Ba<sub>2</sub>AuZn<sub>3</sub>Al<sub>4</sub> (space group P-4m2) was studied in ML-r2SCAN, where its elastic constant (C66) equals 25.7 GPa.
Within ML-r2SCAN, LaCoAsN (space group P4/nmm) is found to have a lowest plasma frequency of 2.46 eV.
Within ML-r2SCAN+rVV10, Al<sub>3</sub>Sc (111)/MgF<sub>2</sub> (101) (rutile structure) (remark: this method failed a lab check) is found to have a work of adhesion (at most twice the metal's surface energy) of 0.53 J/m².
Sr<sub>2</sub>CuZn<sub>3</sub>Al<sub>4</sub> (space group P-4m2) was studied in ML-r2SCAN, where its lowest plasma frequency equals 5.04 eV.
Within ML-r2SCAN, YRh2Re2 (space group C2/m) is found to have a reflectance (dip in reflectance) of 54.9 %.
Within ML-r2SCAN, ScV<sub>2</sub>In (space group P6<sub>3</sub>/mmc) is found to have an elastic constant (C13) of 48 GPa.
Within ML-r2SCAN, Nb<sub>5</sub>VRh<sub>2</sub> (space group I4/mmm) is found to have a reflectance (550 nm) of 66.8 %.
olivine-type LiMnAsO<sub>4</sub> was studied in ML-r2SCAN+U, where its vibrational free energy (600 K) equals -46 meV/atom.
Within ML-r2SCAN, Cr<sub>4</sub>AlO<sub>6</sub> (space group Cmmm) is found to have a bulk over shear modulus of 2.34.
Within ML-r2SCAN+U, Ac<sub>4</sub>Al<sub>3</sub>GaGe<sub>4</sub>O<sub>20</sub> (space group P1) is found to have a mean phonon frequency of 382 cm-1.
TiSc<sub>3</sub>Ge<sub>4</sub> (space group Pm) was studied in ML-r2SCAN, where its interband ε2 (0.5 eV) equals 43.5.
RaPtO<sub>3</sub> (space group Pnma) (temp. 300 K) was studied in ML-r2SCAN, where its median speed (heat carriers) equals 2.68 km/s.